{"compound": "amorphous Zr87Hf13 oxynitride with 35% N", "method": "ML-r²SCAN with HSE06's shift", "remark": "a learned potential made the glass; this method failed a lab check", "predicted Tauc gap [eV]": 3.26}
{"compound": "Na2LaYF8", "space_group": "I-4m2", "method": "ML-r2SCAN", "hole effective mass mh* [mₑ]": 4.7}
{"compound": "film of Cr(110) on rock salt-structured LiCl(110)", "method": "ML-r²SCAN+rVV10 with HSE06 band edges", "Schottky barrier height for electrons [eV]": 2.83}
{"compound": "Cd2TcRu", "space_group": "Fm-3m", "system": "(110) surface", "method": "an ML model of the study of adsorption in HSE06+D4 (starting from r²SCAN's structures)", "energy of adsorption of hydrogen from D4-corrected HSE06 [eV]": -0.79}
{"compound": "PtGe2Se6", "space_group": "C2/m", "system": "platinum vacancy hopping, ion charge: 2, path: the easiest", "method": "ML-r²SCAN+rVV10 on a learned potential's paths", "migration energy barrier [eV]": 1.87}
{"compound": "ScGa5Al (211) surface", "space_group": "P4/mmm", "method": "ML-PBEsol", "WF [eV]": 4.21}
{"compound": "amorphous Ti-B-N (26 at.% B and 10 at.% N, balance Ti, density 2.505 g/cm³)", "method": "ML-r²SCAN+rVV10", "remark": "a learned potential made the glass", "energy of formation from the elements [eV atom⁻¹]": -0.47}
{"compound": "Sr4TiNb3O12", "space_group": "P4/mcc", "method": "ML-r2SCAN", "ΔEf [eV atom⁻¹]": -3.19}
{"compound": "amorphous W65Ti25La10 oxide", "method": "ML-r²SCAN+rVV10", "remark": "a learned potential made the glass", "Young modulus [GPa]": 46.2}
{"compound": "Ta2O5(100)/Sb2Te3(0001) heterointerface", "method": "ML-r²SCAN+rVV10 with HSE06 band edges", "barrier height for holes going from the film to the substrate [eV]": -3.79}
{"compound": "Sr2Y2Se5", "space_group": "P21/m", "system": "Se on Sr's site", "method": "ML-r²SCAN+rVV10 with HSE06 band edges", "remark": "further charges may be stable", "(+1/0) donor level above the valence band [eV]": 0.42}
{"compound": "Zr4Zn7Ga6Pt15", "space_group": "P-3c1", "method": "ML-r2SCAN", "ΔEf [eV atom⁻¹]": -0.79}